Estimated by a model fitted to DFT

beta-Ga2O3 in C2/m, C on O's site next to interstitial O
functional: ML-predicted HSE06
remark: shallow levels aren't counted
transition level above valence band (+2/0): 3.04 eV

3C-carborundum in F-43m, No. 216, Al at the Si position paired with a N interstitial (Al(Si)–N(i))
functional: ML-predicted HSE06
binding energy (positive if they attract) (Al_Si(-1) + N_i(+1) → Al_Si–N_i(0)): 1.05 eV

zinc-blende GaP in F-43m, vacancy of Ga next to interstitial O
functional: ML-predicted HSE06
remark: shallow levels aren't counted
transition level above valence band (-2/-3): 1.46 eV

cubic diamond (carbon), Mg on a lattice site paired with a Cr interstitial (Mg(C)–Cr(i))
functional: ML-estimated HSE06
binding energy (positive if they attract) (Mg_C(-1) + Cr_i(+1) → Mg_C–Cr_i(0)): 5.07 eV

Cu2O in Pn-3m, Cd on Cu's site next to interstitial Li
functional: ML-HSE06
binding energy (positive if they attract) (Cd_Cu(+1) + Li_i(+1) → Cd_Cu–Li_i(+2)): -0.34 eV

tungstenite (tungsten(IV) sulfide) in P6_3/mmc, No. 194, antisite W on the S sublattice paired with a vanadium interstitial
functional: ML-estimated HSE06
binding energy (positive if they attract) (W_S(0) + vanadium_i(+1) → W_S–vanadium_i(+1)): 0.87 eV

aluminium nitride, Ag at the Al position paired with Mn at the Al position (Ag(Al)–Mn(Al))
functional: estimated HSE06
binding energy (positive if they attract) (Ag_Al(0) + Mn_Al(+1) → Ag_Al–Mn_Al(+1)): 0.88 eV

alpha-aluminum(III) oxide, La at the Al position paired with a Li interstitial (La(Al)–Li(i))
functional: ML-estimated HSE06
binding energy (positive if they attract) (La_Al(+2) + Li_i(+1) → La_Al–Li_i(+3)): -0.27 eV

zinc telluride, diffusion of interstitial Sb, 1+ charge state
functional: ML-estimated r2SCAN
migration barrier: 0.58 eV

germanium, Ag on a lattice site paired with Sn on a lattice site (Ag(Ge)–Sn(Ge))
functional: ML-HSE06
binding energy (positive if they attract) (Ag_Ge(-2) + Sn_Ge(0) → Ag_Ge–Sn_Ge(-2)): 0.01 eV

CdTe in F-43m, Mo migration by the interstitial mechanism, zinc-blende, charge +1
functional: estimated r2SCAN
migration barrier: 0.76 eV

hafnium zirconate in Pc, No. 7, Al at the Hf position paired with W at the Hf position (Al(Hf)–W(Hf)), an ordered alloy
functional: surrogate HSE06
binding energy (positive if they attract) (Al_Hf(-1) + W_Hf(+2) → Al_Hf–W_Hf(+1)): 0.68 eV

monoclinic ZrO2 in P21/c, Ba on Zr's site next to interstitial C
functional: estimated HSE06
binding energy (positive if they attract) (Ba_Zr(-2) + C_i(-1) → Ba_Zr–C_i(-3)): 0.11 eV

zircon-type ZrSiO4 in I4_1/amd, No. 141, diffusion of interstitial Zn, 2+ charge state
functional: ML-r2SCAN
migration barrier: 0.08 eV

ferroelectric orthorhombic hafnium(IV) oxide, Ba at the Hf position paired with an O self-interstitial (Ba(Hf)–O(i))
functional: estimated HSE06
binding energy (positive if they attract) (Ba_Hf(0) + O_i(+1) → Ba_Hf–O_i(+1)): 1.52 eV

rutile (titanium(IV) oxide), Mg at the Ti position paired with Te at the O position (Mg(Ti)–Te(O))
functional: estimated HSE06
binding energy (positive if they attract) (between neutral defects): 2.59 eV

zinc-blende AlAs in F-43m, Mg on Al's site next to Mg on Al's site
functional: ML-HSE06
remark: shallow levels aren't counted
transition level below conduction band (-1/-2): 1.78 eV

alpha-quartz silicon(IV) oxide, Ag at the Si position paired with Sc at the Si position (Ag(Si)–Sc(Si))
functional: surrogate HSE06
binding energy (positive if they attract) (Ag_Si(-1) + Sc_Si(-1) → Ag_Si–Sc_Si(-2)): 0.22 eV

2H-tungsten(IV) selenide, Hf at the W position paired with Ti at the W position (Hf(W)–Ti(W))
functional: ML-predicted HSE06
remark: shallow levels aren't counted
transition level above valence band (0/-1): 0.17 eV

HfSiO4 in I41/amd, La on Hf's site next to interstitial C
functional: ML-HSE06
remark: shallow levels aren't counted
transition level above valence band (-2/-3): 5.23 eV

gallium mononitride, As at the N position paired with Re at the Ga position (As(N)–Re(Ga))
functional: ML-predicted HSE06
remark: shallow levels aren't counted
transition level above valence band (+2/+1): 1.6 eV

elemental silicon, As on a lattice site paired with B on a lattice site (As(Si)–B(Si))
functional: surrogate HSE06
binding energy (positive if they attract) (Fermi level at the conduction band's bottom): 0.37 eV

sinoite (disilicon dinitride oxide), Cl interstitial paired with a H interstitial (Cl(i)–H(i))
functional: surrogate HSE06
remark: shallow levels aren't counted
transition level above valence band (+2/+1): 1.09 eV

rhombohedral perovskite lanthanum aluminium oxide, Na at the Al position paired with a Cl interstitial (Na(Al)–Cl(i))
functional: ML-predicted HSE06
remark: shallow levels aren't counted
transition level below conduction band (-2/-3): 1.75 eV